Approximate values: calculated results with some random noise added.

Approximate HSE06 hybrid DFT predicts the (−/0) CTL above the VBM for the La_Al-Y_Al complex in alpha-alumina (R3̄c, #167) to be about 8.5 eV.
The (2−/−) CTL below the CBM obtained with approximate HSE06 hybrid DFT for the C_As-V_Ga complex in zinc blende gallium arsenide (F4̄3m, #216) (remark: C_As–v_Ga can rearrange into a lower defect) is 1.20 eV.
According to approximate PBE0, the (2−/0) CTL above the VBM for the Ga_Al-Ga_Al complex in theta-alumina (remark: some electrons of Ga_Al–Ga_Al(-2) may be the host's own; the host may rearrange around Ga_Al–Ga_Al(-2)) equals 6.8 eV.
Approximate HSE06+SOC | the In₀.₈₇₅Ga₀.₁₂₅As₀.₂₅P₀.₇₅/InP heterojunction on InP(110) | band offset VBM(In₀.₈₇₅Ga₀.₁₂₅As₀.₂₅P₀.₇₅) − VBM(InP) | 0.30 eV
Based on approximate r2SCAN meta-GGA, the (2−/+) CTL above the VBM for N on O's site next to N on O's site in HfO2 (Pca21) is estimated at about 2.09 eV.
In the approximate r²SCAN+rVV10 with HSE06 band edges description of the SiGe(110)/YScO₃(100) heterojunction, the band offset VBM(SiGe) − VBM(YScO₃) is about 4.31 eV.
The band offset VBM(MoSSe) − VBM(WSTe) obtained with approximate r²SCAN+rVV10 with HSE06 band edges for 1L-WSTe/1L-MoSSe (remark: this method failed a lab check: barrier for holes) is about -0.7 eV.
In the case of a substitutional Te impurity (Ge or Si site) at the Si₀.₇₅Ge₀.₂₅-on-Si(001) interface (impurity sheet density 0.84×10¹⁴ cm⁻²) (remark: the alloy is an ordered stand-in), the ΔE_seg (Si₀.₇₅Ge₀.₂₅ bulk → interface) from approximate r2SCAN meta-GGA is about 0.06 eV.
Method: approximate HSE06 hybrid DFT; property: complex binding energy (isolated defects minus complex) for Fermi level at the valence band maximum; structure: the Hf_In-V_In complex in IGZO (P2/m, #10, alloy with ordered site occupancy) (remark: the host may rearrange around Hf_In–v_In(+1); Hf_In–v_In can rearrange into a lower defect; the host may rearrange around v_In(0)); value: about 1.0 eV.
Turning to diffusion of the N_O-V_O complex in germanium dioxide (P4₂/mnm, #136, rutile, q=+1), the approximate HSE06 hybrid DFT energy barrier for three-dimensional migration amounts to about 2.08 eV.
The approximate r²SCAN (VASP, relaxed) data give the electron SBH shift for the Ga-doped a-Ti₀.₅₀(Si,Ge)0.50 contact on Si₀.₅Ge₀.₅ (sample 7, dopant on Si site 1 in the film, next to 1 Ge + 3 Si) as about 0.4 eV.
[approximate HSE06 hybrid DFT] The ΔE_m for migration in the (0 0 1) plane for migration of the argon interstitial in boron nitride (P6₃/mmc, #194, hexagonal, q=0) is 0.45 eV.
Using approximate HSE06 hybrid DFT, we find that the (0/+) CTL above the VBM for Ga on Hf's site next to Y on Zr's site in HfZrO4 (Pc, an ordered alloy) (remark: the host may rearrange around Ga_Hf–Y_Zr(+1)) is 0.72 eV.
The approximate r²SCAN with HSE06 band edges data give the Φ_Bn for Au on Ga2AsP(001) (remark: this method failed a lab check: a barrier's change between two contacts on one III–V crystal; this method failed a lab check: a barrier's change between two nitrides or other such compounds on Si or Ge) as 1.1 eV.
[approximate HSE06 hybrid DFT] The metastable (+/2+) CTL below the CBM for the Al_Zn-V_Se complex in zinc blende ZnSe is 1.85 eV.
